Sr₀.₅Ca₀.₅ZrO₃/LaScO₃ heterojunction (substrate: Ba₀.₅Sr₀.₅ZrO₃(001)) by an ML model of a dielectric-dependent hybrid with spin–orbit coupling (remark: this method failed a lab check) => conduction band discontinuity ΔE_c (positive if higher in LaScO₃) 0.65 eV
β-Al0.5In0.5GaO3/β-Al0.25Ga1.75O3 on β-Al0.5Ga1.5O3(−201) by an ML model of a dielectric-dependent hybrid with spin–orbit coupling (remark: this method failed a lab check) => conduction band discontinuity ΔE_c (positive if higher in β-Al₀.₂₅Ga₁.₇₅O₃) 0.15 eV
BiGaO₃/SrSnO₃ heterojunction (substrate: SrTiO₃(001)) by an ML model of a dielectric-dependent hybrid with spin–orbit coupling (remark: this method failed a lab check) => conduction band discontinuity ΔE_c (positive if higher in SrSnO₃) -0.08 eV
β-AlIn₀.₂₅Ga₀.₇₅O₃/β-AlGaO₃ heterojunction (substrate: β-AlIn₀.₂₅Ga₀.₇₅O₃(010)) by an ML model of a dielectric-dependent hybrid with spin–orbit coupling (remark: this method failed a lab check) => conduction band discontinuity ΔE_c (positive if higher in β-AlGaO₃) 0.50 eV
La0.5Y0.5Al0.25Sc0.75O3/KNbO3 on Ca0.5Pb0.5HfO3(001) by an ML model of a dielectric-dependent hybrid with spin–orbit coupling (remark: this method failed a lab check) => conduction band discontinuity ΔE_c (positive if higher in KNbO₃) -3.29 eV
KNbO₃/Ba₀.₅Pb₀.₅TiO₃ heterojunction (substrate: PbZr₀.₇₅Sn₀.₂₅O₃(001)) by an ML model of a dielectric-dependent hybrid with spin–orbit coupling (remark: this method failed a lab check) => conduction band discontinuity ΔE_c (positive if higher in Ba₀.₅Pb₀.₅TiO₃) 0.24 eV
K₀.₅Na₀.₅TaO₃/LaAl₀.₂₅Ga₀.₇₅O₃ heterojunction (substrate: NdGaO₃(001)) by an ML model of a dielectric-dependent hybrid with spin–orbit coupling (remark: this method failed a lab check) => conduction band discontinuity ΔE_c (positive if higher in LaAl₀.₂₅Ga₀.₇₅O₃) 2.02 eV
YGa0.75Sc0.25O3/LaAl0.75Ga0.25O3 on LaGa0.75Sc0.25O3(001) by an ML model of a dielectric-dependent hybrid with spin–orbit coupling (remark: this method failed a lab check) => conduction band discontinuity ΔE_c (positive if higher in LaAl₀.₇₅Ga₀.₂₅O₃) -0.66 eV
KTaO₃/BiAl₀.₅Y₀.₅O₃ heterojunction (substrate: BiScO₃(001)) by an ML model of a dielectric-dependent hybrid with spin–orbit coupling (remark: this method failed a lab check) => conduction band discontinuity ΔE_c (positive if higher in BiAl₀.₅Y₀.₅O₃) 0.27 eV
β-Al1.5In0.5O3/β-Al1.25In0.5Ga0.25O3 on β-Al1.25In0.5Ga0.25O3(001) by an ML model of a dielectric-dependent hybrid with spin–orbit coupling (remark: this method failed a lab check) => conduction band discontinuity ΔE_c (positive if higher in β-Al₁.₂₅In₀.₅Ga₀.₂₅O₃) -0.36 eV
β-Al₁.₂₅In₀.₅Ga₀.₂₅O₃/β-(In₀.₁₂₅Ga₀.₈₇₅)₂O₃ heterojunction (substrate: β-AlIn₀.₂₅Ga₀.₇₅O₃(001)) by an ML model of a dielectric-dependent hybrid with spin–orbit coupling (remark: this method failed a lab check) => conduction band discontinuity ΔE_c (positive if higher in β-In₀.₂₅Ga₁.₇₅O₃) -0.58 eV
KNbO3/SrHf0.25Sn0.75O3 on Ba0.5Pb0.5TiO3(001) by an ML model of a dielectric-dependent hybrid with spin–orbit coupling (remark: this method failed a lab check) => conduction band discontinuity ΔE_c (positive if higher in SrHf₀.₂₅Sn₀.₇₅O₃) 2.06 eV